ML estimates for known or invented materials:

| Formula | Space group | Case | Theory | Remark | Result |
|---|---|---|---|---|---|
| LiNpSbS4 | Imma | (0 1 1) face | ML-r2SCAN+rVV10 | - | E_surf 0.43 J/m² |
| β-Al0.25Ga1.75O3/β-Ga2O3 on β-Al1.25In0.25Ga0.5O3(010) | - | - | an ML model of a dielectric-dependent hybrid + spin-orbit coupling | this method failed a lab check | conduction band offset of β-Ga2O3 with respect to β-Al0.25Ga1.75O3 -0.25 eV |